Estimated by a model fitted to DFT

The C_i-Fe_i complex in polar orthorhombic HfO2 was studied in estimated HSE06, where its neutral-state association energy equals 1.05 eV.

A germanium atom occupying an aluminum site next to a Mo_Al substitution in wurtzite AlN (space group P63mc) was studied in ML-HSE06, where its complex binding energy for total charge -2 equals 0.52 eV.

Within surrogate HSE06, a complex of a B_Si substitution and tellurium in place of one silicon atom in 4H-SiC (space group P63mc) is found to have a binding energy at E_F = the conduction band's bottom of 0.41 eV.

A nearest-neighbor pair of a Li_i interstitial and Mg replacing an In atom in bixbyite In2O3 (space group Ia-3) was studied in ML-HSE06, where its binding energy (positive if they attract) (Mg_In(-1) + Li_i(+1) → Mg_In–Li_i(0)) equals 0.64 eV.

A nearest-neighbor pair of P at a B site and Be at a B site in zinc-blende BN was studied in surrogate HSE06, where its pair binding energy for a Fermi level at the valence band's top equals 1.46 eV.

A nearest-neighbor pair of Mg replacing a Ga atom and substitutional Ca on the Ga sublattice in β-Ga2O3 was studied in surrogate HSE06, where its binding energy of the 0 complex equals 0.55 eV.

Within estimated HSE06, a single Fe atom replacing Ga directly beside the K_Ga substitutional defect in cubic GaAs is found to have a pair binding energy at total charge -1 of 0.34 eV.

Within ML-predicted HSE06, the first-neighbour pair formed by the Fe_i defect and the Li-on-Al substitution in α-Al2O3 is found to have a binding energy of the complex formed via Li_Al(-1) + Fe_i(+3) → Li_Al–Fe_i(+2) of 2.72 eV.